Machine-learning estimates for possibly hypothetical materials (not calculations)

We ran ML-r2SCAN on Mg<sub>20</sub>Ta<sub>2</sub>Ti<sub>9</sub>V<sub>3</sub>N<sub>32</sub> [R-3m] and found that its orientation-averaged linear expansion coefficient α(300 K) is 9.3 ×10⁻⁶ K⁻¹. We ran an ML model of the study of adsorption in HSE06+D4 (starting from r2SCAN's structures) on the (001) surface plane of LaCoSi<sub>2</sub> [Cmcm] and found that its HSE06-D4 E<sub>ad</sub> of F is -2.00 eV. When ThRuC<sub>2</sub> [Amm2] is calculated with ML-r2SCAN, from the Fermi surface, the mean free-carrier plasma frequency ω<sub>pl</sub> is 3.16 eV. When glassy (SiO<sub>2</sub>)<sub>0.663</sub>(TiO<sub>2</sub>)<sub>0.232</sub>(Sc<sub>2</sub>O<sub>3</sub>)<sub>0.105</sub> is calculated with an ML model of a learned potential, the mass density is 2.69 g/cm³. When LuYO<sub>3</sub> [Pnma] is calculated with ML-r2SCAN+rVV10, the shear modulus is 76 GPa. We ran ML-HSE06+SOC on the interface of In<sub>0.8125</sub>Al<sub>0.1875</sub>As<sub>0.5625</sub>P<sub>0.4375</sub> with AlSb<sub>0.25</sub>As<sub>0.75</sub> grown on GaAs(001) (remark: this method failed a lab check) and found that its conduction band offset (AlAs<sub>0.75</sub>Sb<sub>0.25</sub> relative to In<sub>0.8125</sub>Al<sub>0.1875</sub>As<sub>0.5625</sub>P<sub>0.4375</sub>) is 0.22 eV. We ran an ML model of a dielectric-dependent hybrid+SOC on the interface of YScO<sub>3</sub> with CaTiO<sub>3</sub> grown on Sr<sub>0.5</sub>Pb<sub>0.5</sub>SnO<sub>3</sub>(001) (remark: this method failed a lab check) and found that its conduction band offset (CaTiO<sub>3</sub> relative to YScO<sub>3</sub>) is -2.70 eV. When Pb<sub>2</sub>La<sub>2</sub>O<sub>7</sub> [Fd-3m] is calculated with ML-r2SCAN+U and HSE06, the electronic dielectric constant is 4.77. We ran ML-r2SCAN on W2PbGeSb4 [I-4] and found that its B<sub>0</sub> is 88 GPa. We ran ML-r2SCAN on Y<sub>5</sub>Sc<sub>4</sub>Ge<sub>10</sub> [P-3] and found that its estimated electronic band gap is 0.00 eV. We ran ML-r2SCAN on amorphous SiO<sub>2</sub>/HfO<sub>2</sub> with a mixed-oxide dipole layer (50% Bi, 50% In, 10.9×10¹⁴ cations/cm²) (remark: a learned potential made the glass; this method failed a lab check; the HfO2 is largely crystalline) and found that its ΔV<sub>th</sub> is -0.465 V. When the interface of La<sub>0.5</sub>Bi<sub>0.5</sub>Al<sub>0.75</sub>Sc<sub>0.25</sub>O<sub>3</sub> with KNbO<sub>3</sub> grown on K<sub>0.5</sub>Na<sub>0.5</sub>NbO<sub>3</sub>(001) is calculated with an ML model of a dielectric-dependent hybrid+SOC (remark: this method failed a lab check), the valence band offset (La<sub>0.5</sub>Bi<sub>0.5</sub>Al<sub>0.75</sub>Sc<sub>0.25</sub>O<sub>3</sub> relative to KNbO<sub>3</sub>) is 0.35 eV. When a dilute solid solution of gallium in Sn [I4<sub>1</sub>/amd] is calculated with ML-r2SCAN, the solution energy relative to the elemental solute is 0.26 eV. When glassy Si<sub>0.47</sub>La<sub>0.38</sub>Ti<sub>0.15</sub>O<sub>1.551</sub>N<sub>0.172</sub> is calculated with an ML model of a learned potential, the mass density is 4.33 g/cm³. When a dilute Ca solute in Sc [P63/mmc] is calculated with ML-r2SCAN, the solution energy relative to the elemental solute is 0.94 eV. When Fe3Ir2TeS12 [P21/m] is calculated with ML-HSE06 with spin-orbit coupling where it matters, averaged at 300 K, over all directions, the direction-averaged hole mass from HSE06 is 1.25 m0. When Ba3YPu2Ni2O14 [F222] is calculated with ML-r2SCAN+U, the hole effective mass m<sub>h</sub>* is 5.3 m0. We ran ML-HSE06+SOC on Si/Si0.9375Ge0.0625 on Ge0.875Sn0.125(001) (remark: this method failed a lab check) and found that its conduction band offset (Si<sub>0.9375</sub>Ge<sub>0.0625</sub> relative to Si) is 0.03 eV. When rhombohedral LaAlO<sub>3</sub>(0001) on a Bi<sub>2</sub>O<sub>2</sub>Se(112) substrate is calculated with ML-r2SCAN+rVV10 with HSE06 band edges, the valence band offset (LaAlO<sub>3</sub> relative to Bi<sub>2</sub>O<sub>2</sub>Se) is -2.02 eV. We ran ML-r2SCAN on RhPd<sub>4</sub>Ni<sub>5</sub> [P4/mmm] and found that its plasma energy is 6.06 eV. When LuSbO<sub>4</sub> [P2/c] (temperature: 300) is calculated with ML-r2SCAN, the Tr(κ<sub>L</sub>)/3 of the isotopically pure material at 300 K (BTE, r2SCAN functional) is 5.5 W/mK. When a neutral Te vacancy in GeSiTe<sub>3</sub> [P-31m] (Te-rich regime) is calculated with ML-r2SCAN+rVV10, the E<sub>f</sub> is 1.22 eV. When PbZn<sub>31</sub>O<sub>16</sub>S<sub>16</sub> [C2] is calculated with ML-r2SCAN, the average electron effective mass is 0.267 m0. When glassy Ge<sub>9</sub>Si<sub>13</sub>As<sub>28</sub>Se<sub>5</sub>S<sub>45</sub> (at.%) is calculated with an ML model of a learned potential, the mass density is 2.83 g/cm³.